Output of a DFT surrogate.

We ran ML-r2SCAN, quasi-harmonic to first order on RhGaO3 (rhodium gallium oxide) in R-3c and found that its mean linear thermal expansion at 300 K by r2SCAN is 5.3 10⁻⁶/K.

We ran ML-r2SCAN, quasi-harmonic to first order on YMnB2 in Pnma and found that its mean linear thermal expansion at 300 K by r2SCAN is 8.6 10⁻⁶/K.

When Zr2TaN (zirconium tantalum nitride) in P6_3/mmc is calculated with ML-r2SCAN, quasi-harmonic to first order, the mean linear thermal expansion at 300 K by r2SCAN is 6.1 10⁻⁶/K.

We ran ML-r2SCAN meta-GGA on Zr2Al5Ge (zirconium aluminum germanide) in Cmmm and found that its mean linear thermal expansion at 300 K is 10.8 ppm/K.